Crystal  Symmetry  Method  Remark  Result
Mg2Cd9Pt6Au3  Amm2, #38  ML-r2SCAN meta-GGA  -  bulk modulus 122 GPa
β-AlGaO3/β-Lu2O3 on β-Ga2O3(010)  -  an ML model of a dielectric-dependent hybrid + SOC  this method failed a lab check  electron barrier from the first layer into the second 0.63 eV